interface of CaGe0.5Zr0.5O3 with NaNb0.25Ta0.75O3 (substrate: SrTiO3(001)) / an ML model of a dielectric-dependent hybrid + spin-orbit coupling (remark: this method failed a lab check) / hole barrier from the first layer into the second -0.29 eV
interface between Mg(0001) and BAs(110) / ML-r²SCAN+rVV10 (remark: this method failed a lab check) / work of separation 1.45 J/m²